About these data: all values are estimated by a machine-learned model of the named method and are neither calculated nor measured. Some random noise has been added.

Q: What is the ML-predicted HSE overall binding energy for a vacancy whose nearest neighbours include three Sb in Ge (remark: all defects neutral)? A: 4.4 eV.
The ML-predicted HSE value of the pair binding energy (neutral pair from neutral constituents, energy released on pairing) for a substitutional Ta atom next to a substitutional Cr atom (Ta_Si–Cr_Si) in diamond cubic elemental silicon is about 3.1 eV.
The predicted sequential binding energy (energy with which the preformed neutral cluster holds one further neutral interstitial) for the defect in Si-I made by adding carbon at an interstitial site to a cluster of three Ge substituted next to a vacancy, using ML-predicted HSE, is about 5.3 eV.
System: interstitial vanadium added to a cluster of four Sb substituted next to a vacancy in diamond cubic elemental silicon; functional: ML-predicted HSE; interstitial binding energy (relative to the existing neutral cluster and a distant neutral interstitial, positive if bound): 1.36 eV.
Note on a Cd substitutional complexed with Co in an interstitial position in diamond-cubic Ge (Fd-3m): pair binding energy for neutral defects (positive means attraction) with ML-predicted HSE is 1.7 eV.
The total neutral-cluster binding energy for a monovacancy with two Te and two Se substituted in its first shell in diamond-cubic Ge (Fd-3m), according to ML-predicted HSE, is 9.11 eV.
In the case of a single carbon interstitial held at a vacancy whose nearest neighbours include two Sb in Si-I (remark: all defects neutral), the interstitial trapping energy from ML-predicted HSE is 4.3 eV.
Property: incremental interstitial binding energy; system: an extra niobium atom between lattice sites trapped by a vacancy decorated with one Bi on adjacent substitutional sites in diamond-cubic Ge (Fd-3m) (remark: all defects neutral); ML-predicted HSE value: 3.1 eV.
As for Re on Ge's site next to Re on Ge's site in zinc-blende SiGe (F-43m, an ordered alloy), the E<sub>bind</sub> (neutral pair from neutral constituents, positive if bound) with ML-predicted HSE comes out at about 0.0 eV.
The ML-predicted HSE result for the binding energy (positive if bound) for neutral pair from neutral constituents of the Hf$_{\mathrm{Ge}}$–W$_{\mathrm{i}}$ complex in zinc-blende Si$_{0.5}$Ge$_{0.5}$ (F$\bar{4}$3m, modeled as an ordered alloy) is 1.2 eV.
The ML-predicted HSE result for the interstitial binding energy (relative to the existing neutral cluster and a distant neutral interstitial, positive if bound) of the complex formed when platinum at an interstitial site joins a single Ga2V defect in diamond cubic Si is 3.8 eV.
In this work, the binding energy of the complex (positive = bound) for neutral defects for Se on Si's site next to interstitial N in zinc-blende SiGe (F-43m, an ordered alloy) at the ML-predicted HSE level is 1.1 eV.
The value we adopt for the ML-predicted HSE association energy (positive means attraction) for neutral pair from neutral constituents of Mg on Ge's site next to O on Ge's site in diamond-cubic Ge (Fd-3m) is about 2.57 eV.
Next is N_i-Mn_i in diamond-cubic Ge (Fd-3m), where ML-predicted HSE puts the E_bind (neutral defects, energy released on pairing) at about 2.4 eV.
Next is Sc on Ge's site next to interstitial Zn in zinc-blende SiGe (F-43m, an ordered alloy), where ML-predicted HSE puts the binding energy (positive if they attract) (between neutral defects) at 3.27 eV.
Turning to a H_i-Sr_Ge pair in zinc-blende SiGe (F-43m, #216, ordered alloy phase), the ML-predicted HSE binding energy for neutral defects (positive = bound) amounts to 2.1 eV.
